1. orthorhombic HgZn$_{2}$Mg$_{15}$P$_{12}$ (space group Pmmn, No. 59): ML-DFT (r2SCAN) ε(0) 22
2. In0.625Ga0.375As/Al0.6875Ga0.3125Sb on InP(110): ML-HSE06 with spin–orbit coupling (remark: this method failed a lab check) CBM of Al$_{0.6875}$Ga$_{0.3125}$Sb relative to In$_{0.625}$Ga$_{0.375}$As 0.8 eV
3. CdZnSe2 (space group I-42d), Se vacancy: an ML model of the study of a defect (r2SCAN+rVV10, against HSE06's band edges) (remark: further charges may be stable) formation energy of the defect with the Fermi level at mid-gap, under growth conditions that favour it 1.5 eV
4. monoclinic W$_{2}$NiMg$_{2}$TeSe$_{12}$ (space group P2/c, No. 13), neutral Se vacancy (V$_{Se}$), Se-rich conditions: ML-hybrid DFT (HSE06) defect formation enthalpy ΔH$_{f}$ 0.8 eV
5. hexagonal LaCu$_{2}$ (10$\bar{1}$1) on orthorhombic In$_{4}$Se$_{3}$ (100): ML-r2SCAN+rVV10 with HSE06 band edges (remark: this method failed a lab check) electron injection barrier -0.1 eV
6. rhombohedral Ge$_{3}$Ir$_{2}$Se$_{3}$ (space group R$\bar{3}$, No. 148): ML-DFT (r2SCAN) average electron effective mass 0.8 mₑ
7. monoclinic Ga$_{3}$PtIn$_{2}$ (space group Cm, No. 8), (10$\bar{1}$) slab: an ML model of the study of adsorption in HSE06+D4 (starting from r2SCAN's structures) HSE06-D4 E$_{ad}$ of S -0.9 eV
8. orthorhombic MoFe$_{2}$O$_{4}$ (space group Fdd2, No. 43): ML-hybrid DFT (HSE06) optical dielectric constant 6.3
9. a-Ti$_{0.37}$Sn$_{0.26}$Te$_{0.22}$S$_{0.15}$: ML-r2SCAN+rVV10 (remark: a learned potential made the glass) mass density 5.4 g cm⁻³
10. amorphous Al51Si29Ba20 oxide: ML-r2SCAN+rVV10 (remark: a learned potential made the glass) per-atom formation energy -3.2 eV/atom
11. β-SbBr$_{3}$, (010) slab: ML-r2SCAN+rVV10 surface energy σ 0.1 J/m^2
12. SiC (110) [F$\bar{4}$3m] on a rhombohedral RbTbSe$_{2}$ (0001) substrate: ML-r2SCAN+rVV10 with HSE06 band edges (remark: 4f levels left out) VBM of SiC relative to RbTbSe$_{2}$ -1.6 eV